Estimates for ideal, clean interfaces

Crystal & Functional & Ideal work of separation (W_sep) [J/m²] \\
\hline
tetragonal Hf3Te2(001)/rhombohedral LaCuO3(10-14) interface & ML-predicted r²SCAN+rVV10 & 1.38 \\
orthorhombic TiGe2(010)/hexagonal Tc(0001) interface & ML-predicted r²SCAN+rVV10 & 3.3 \\
rock-salt LiF(100)/cubic Si(111) interface & ML-predicted r²SCAN+rVV10 & 0.47 \\
Fm-3m Ir(111) on P4/mbm YB4(100) & ML-predicted r²SCAN+rVV10 & 3.52 \\